Estimates for ideal, clean interfaces

P-62m Pt2Ge(11-21) on P-62m Pd2Si(11-21) by ML-r2SCAN+rVV10 -> work of separation 3.2 J/m²
C2/m Nb6C5(021)/Fd-3m Ge(110) junction by ML-r2SCAN+rVV10 (remark: this method failed a lab check: work of separation) -> work of separation 2.2 J/m²
Pnma PtGe(001)/P4/mmm NbIr(101) junction by ML-r2SCAN+rVV10 -> work of separation 3 J/m²
Fm-3m NdSe(100) on F-43m BN(110) by ML-r2SCAN+rVV10 (remark: this method failed a lab check: work of separation) -> work of separation 1 J/m²
Cmcm Y3Ge4(001)/R-3m LaCuO2(11-20) junction by ML-r2SCAN+rVV10 (remark: this method failed a lab check: work of separation) -> work of separation 1.3 J/m²
Im-3m Li(100)/Im-3m K(110) junction by ML-r2SCAN+rVV10 -> work of separation 0.4 J/m²
Pmc21 AlGaN2(100) [wurtzite (11-20)] on Pna21 CdP2(100) by ML-r2SCAN+rVV10 -> work of separation 1 J/m²
β-silicon nitride-type Si3N4(0001)/CuPd(110) interface by ML-r2SCAN+rVV10 (remark: this method failed its lab check) -> work of separation 1.9 J/m²
Fd-3m SrPd2(111)/Fm-3m ZrO2(111) junction by ML-r2SCAN+rVV10 (remark: this method failed a lab check: work of separation) -> work of separation 1.2 J/m²
P-6m2 MoP(10-10)/Fd-3m C(110) junction by ML-r2SCAN+rVV10 (remark: this method failed a lab check: work of separation) -> work of separation 3 J/m²
CaCO3(10−14)/Nb(110) interface by ML-r2SCAN+rVV10 (remark: this method failed a lab check: a work of adhesion's change between two substrates) -> work of separation 0.9 J/m²
Pm-3m FeRh(110)/Ia-3 Sc2O3(110) junction by ML-r2SCAN+rVV10 (remark: this method failed a lab check: work of separation) -> work of separation 1.5 J/m²
P4/mmm MnIr(112)/Pm-3m Ba3SnO(110) junction by ML-r2SCAN+rVV10 -> work of separation 1.6 J/m²
CaO(110)/Tl(0001) interface by ML-r2SCAN+rVV10 (remark: this method failed a lab check: a work of adhesion's change between two substrates) -> work of separation 0.9 J/m²
Fm-3m Cu(111)/Pm-3m CoGa(110) junction by ML-r2SCAN+rVV10 -> work of separation 3.2 J/m²
Fm-3m NdSe(100)/P3121 BaZnO2(01-12) junction by ML-r2SCAN+rVV10 (remark: this method failed a lab check: work of separation) -> work of separation 1.5 J/m²
P63/mmc Pt2B(10-10)/P-3m1 ZrTe2(0001) junction by ML-r2SCAN+rVV10 -> work of separation 0.9 J/m²
P4/nmm BaHCl(001)/Fm-3m MgO(100) junction by ML-r2SCAN+rVV10 -> work of separation 0.3 J/m²
Pm-3n Nb3Au(110)/Fm-3m Th(111) junction by ML-r2SCAN+rVV10 -> work of separation 3.3 J/m²
P3121 GaPO4(0001)/R-3m CuInO2(01-12) junction by ML-r2SCAN+rVV10 -> work of separation 1.3 J/m²
ZrSi2(001)/Nb(110) interface by ML-r2SCAN+rVV10 (remark: this method has passed no lab check, and failed one on pairs that react) -> work of separation 3.6 J/m²
Fm-3m Yb(111)/I4/mcm CoSn2(101) junction by ML-r2SCAN+rVV10 -> work of separation 2 J/m²
Pm-3m HfRu(110)/P21/c LaTaO4(100) junction by ML-r2SCAN+rVV10 (remark: this method failed a lab check: work of separation) -> work of separation 1.5 J/m²
P-31c Ti3O(0001)/Cmcm Ca3VN3(010) junction by ML-r2SCAN+rVV10 (remark: this method failed a lab check: work of separation) -> work of separation 1.9 J/m²